Surrogate-model predictions for possibly hypothetical materials (not simulated directly):

## HfTiO$_4$ [P$\bar{1}$], O diffusion via vacancies, ion charge: -2, path: the easiest
ML-r²SCAN on a learned potential's paths results
diffusion barrier: 0.66 eV

## Nb$_2$Se$_5$ [C2/m], Se diffusion via vacancies, ion charge: -2, path: the easiest
ML-HSE06 on a learned potential's paths results
diffusion barrier: 0.87 eV

## AgCu$_2$TaS$_4$ [I$\bar{4}$2m], Ta diffusion via vacancies, ion charge: 2, path: the easiest
ML-r²SCAN+rVV10 on a learned potential's paths results
diffusion barrier: 1.51 eV

## Sm2Tl [P63/mmc], Tl migration by the interstitial mechanism, path: the easiest
ML-r²SCAN on a learned potential's paths results
diffusion barrier: 0.45 eV

## AgSnAs$_2$P$_{16}$ [P$\bar{3}$m1], interstitial Ag ($\mathrm{Ag_{i}}$) diffusion, path: the easiest
ML-r²SCAN+rVV10 on a learned potential's paths results
diffusion barrier: 0.46 eV

## Sr3Sn4 [P6/mmm], Sn migration by the vacancy mechanism, path: the easiest
ML-r²SCAN on a learned potential's paths results
diffusion barrier: 0.52 eV

## Hg$_7$ZnTe$_8$ [F$\bar{4}$3m], interstitial Te ($\mathrm{Te_{i}}$) diffusion, path: the easiest
ML-r²SCAN+rVV10 on a learned potential's paths results
diffusion barrier: 0.18 eV

## PbBiTe$_2$ [P4/mmm], Bi diffusion via vacancies, ion charge: 2, path: the easiest
ML-r²SCAN+rVV10 on a learned potential's paths results
diffusion barrier: 0.93 eV

## YBiSc₂(BO₃)₄ [R3̄], B vacancy (V_{B}) diffusion, ion charge: 1, path: the easiest
ML-HSE06 on a learned potential's paths results
diffusion barrier: 2.00 eV

## CsPdAlF$_6$ [Pnma], F diffusion via vacancies, ion charge: 2, path: the easiest
ML-r²SCAN on a learned potential's paths results
diffusion barrier: 0.31 eV

## BaSrY$_2$S$_5$ [P2$_1$/m], Y diffusion via vacancies, ion charge: 1, path: the easiest
ML-HSE06 on a learned potential's paths results
diffusion barrier: 1.72 eV

## Al3Ga3GeAs2P6 [P1], Al migration by the interstitial mechanism, charge: 3, path: the easiest
ML-HSE06 on a learned potential's paths results
diffusion barrier: 0.98 eV